Task: estimate the ML-r2SCAN+rVV10 result for the (111) surface of SrSiAs2 in C2/c.
Answer: ionization energy 4.16 eV

Task: estimate the ML-r2SCAN+rVV10 result for a (101)-oriented surface of tetragonal ordered Mg<sub>0.5</sub>Cd<sub>0.5</sub>Te in P-42<sub>1</sub>m.
Answer: surface energy per unit area 0.42 J m⁻²

Task: estimate the ML-r2SCAN with hybrid band edges result for amorphous Pr1O1.09N0.27 on 4H-SiC (remark: a learned potential made the glass; this method failed a lab check; 4f levels left out).
Answer: CBO (Pr<sub>1</sub>O<sub>1.09</sub>N<sub>0.27</sub> relative to 4H-SiC) -0.42 eV

Q: What does ML-r2SCAN with HSE06 band edges give for Sn on the In site in rhombohedral ordered In<sub>1.5</sub>Ga<sub>0.5</sub>O<sub>3</sub> in R-3 (remark: further charges may be stable)?
A: The E(0/1+) - E<sub>VBM</sub> is 2.94 eV.

Q: What does ML-r2SCAN+rVV10 with HSE06 band edges give for cubic NaBr(110) grown on rhombohedral BaNiF<sub>6</sub>(11-20)?
A: The E<sub>v</sub>(NaBr) - E<sub>v</sub>(BaNiF<sub>6</sub>) is 2.91 eV.

Task: estimate the ML-HSE06+SOC result for the HgMgS (Hg fraction 0.125)/AlAsP (P fraction 0.625) heterojunction, (001) orientation, at the in-plane lattice constant of In<sub>0.4375</sub>Ga<sub>0.5625</sub>P (remark: this method failed a lab check).
Answer: E<sub>v</sub>(Hg<sub>0.125</sub>Mg<sub>0.875</sub>S) - E<sub>v</sub>(AlAs<sub>0.375</sub>P<sub>0.625</sub>) -1.44 eV

Task: estimate the ML-r2SCAN+rVV10 with HSE06 band edges result for the TiN(110)–single-layer SnS interface (remark: this method failed a lab check).
Answer: Φ<sub>Bn</sub> 1.05 eV

Q: What does ML-DFT-r2SCAN give for Hf2Zr5B4N4 in P63/mmc?
A: The formation energy per atom is -1.51 eV atom⁻¹.

Task: estimate the ML-r2SCAN+rVV10 with HSE06 band edges result for the Ti(0001)–single-layer phosphorene interface (remark: this method failed a lab check).
Answer: Φ<sub>Bn</sub> 0.84 eV

Task: estimate the ML-DFT-r2SCAN result for monoclinic Lu<sub>4</sub>CaNaRbO<sub>8</sub> in P2/c.
Answer: electronic contribution to the dielectric constant 3.51

Q: What does ML-DFT-r2SCAN give for TaNi<sub>3</sub>/InAlAs<sub>2</sub>(001)?
A: The interfacial energy is 1.07 J m⁻².

Task: estimate the ML-DFT-r2SCAN result for hexagonal ordered Sr<sub>0.5</sub>Ba<sub>0.5</sub>Mg<sub>3</sub> in P-6m2.
Answer: elastic shear modulus 11.1 GPa

Task: estimate the ML-r2SCAN+U result for rhombohedral VTlCs<sub>2</sub>F<sub>6</sub> in R-3m (remark: without LO-TO splitting).
Answer: highest Γ-point phonon frequency 526 cm⁻¹

Q: What does an ML model of a dielectric-dependent hybrid+SOC give for the β-Ga<sub>2</sub>O<sub>3</sub>/β-(In<sub>0.25</sub>Ga<sub>0.75</sub>)<sub>2</sub>O<sub>3</sub> heterojunction, (001) orientation, at the in-plane lattice constant of β-In<sub>0.5</sub>Ga<sub>1.5</sub>O<sub>3</sub> (remark: this method failed a lab check)?
A: The E<sub>c</sub>(β-In<sub>0.5</sub>Ga<sub>1.5</sub>O<sub>3</sub>) - E<sub>c</sub>(β-Ga<sub>2</sub>O<sub>3</sub>) is -0.16 eV.

Task: estimate the ML-r2SCAN+rVV10 result for monoclinic ordered Tl<sub>2</sub>Se<sub>0.5</sub>S<sub>0.5</sub> in C2/m.
Answer: elastic shear modulus 9.5 GPa

Q: What does ML-r2SCAN with HSE06 band edges give for N on the O site in triclinic LiBTeO<sub>5</sub> in P-1 (remark: further charges may be stable)?
A: The E(1-/0) - E<sub>VBM</sub> is 2.65 eV.

Task: estimate the ML-DFT-PBEsol result for tetragonal BePuB<sub>3</sub> in P4/mbm.
Answer: elastic shear modulus 148 GPa

Task: estimate the ML-DFT-r2SCAN result for a (10-14)-oriented surface of rhombohedral ordered In<sub>0.4</sub>Al<sub>0.6</sub> in R-3m.
Answer: WF 4.00 eV

Q: What does ML-HSE06 on a learned potential's paths give for migration of the La vacancy in orthorhombic AuAl<sub>3</sub>La<sub>6</sub>O<sub>13</sub> in Pnma (ion charge: 3, path: the easiest)?
A: The diffusion energy barrier is 2.63 eV.

Task: estimate the ML-DFT-r2SCAN result for monoclinic Sn<sub>6</sub>TiMg<sub>7</sub>La in Cm.
Answer: bulk resistivity at room temperature 99 uOhm cm

Q: What does ML-HSE06+SOC give for the In<sub>0.4375</sub>Al<sub>0.4375</sub>Ga<sub>0.125</sub>P/In<sub>0.5</sub>Al<sub>0.25</sub>Ga<sub>0.25</sub>As<sub>0.3125</sub>P<sub>0.6875</sub> heterojunction, (001) orientation, at the in-plane lattice constant of InP (remark: this method failed a lab check)?
A: The E<sub>c</sub>(In<sub>0.5</sub>Al<sub>0.25</sub>Ga<sub>0.25</sub>As<sub>0.3125</sub>P<sub>0.6875</sub>) - E<sub>c</sub>(In<sub>0.4375</sub>Al<sub>0.4375</sub>Ga<sub>0.125</sub>P) is -0.05 eV.

Task: estimate the ML-DFT-r2SCAN result for Tc3Ni on amorphous SiO2 (remark: a learned potential made the glass).
Answer: unrelaxed W<sub>sep</sub> 1.10 J m⁻²

Task: estimate the ML-r2SCAN+rVV10 with HSE06 band edges result for β-TeO<sub>3</sub>(01-12) grown on orthorhombic Zn<sub>2</sub>SnO<sub>4</sub>(100) [spinel (110)].
Answer: E<sub>v</sub>(TeO<sub>3</sub>) - E<sub>v</sub>(Zn<sub>2</sub>SnO<sub>4</sub>) -1.53 eV

Task: estimate the ML-r2SCAN with HSE06 band edges result for Mg on the Sc site in tetragonal ScYO<sub>2</sub>S in P4/nmm (remark: further charges may be stable).
Answer: E(1-/0) - E<sub>VBM</sub> 0.33 eV